Estimates, from a fitted model

For each compound: ML-estimated bulk modulus [GPa]; ML-estimated highest phonon frequency [wavenumbers]
ZrZn2As12: 59 280
Ca1.01Sn0.98Zr0.03Fe0.01Si0.98O5: 120 990
RhBr2: 23 250
SnPSe: 34 350
Gd3Al: 47 180
EuMg9Ni2: 45 300
Ca4GaNi3Pd4: 90 250
SrMg(CO3)2: 80 1500
SbIrAs: 150 290